{"compound": "Fm-3m TaN(100) on Fm-3m PbSe(100)", "method": "ML-r²SCAN+rVV10", "remark": "this method failed a lab check", "work of separation [J/m²]": 1.09}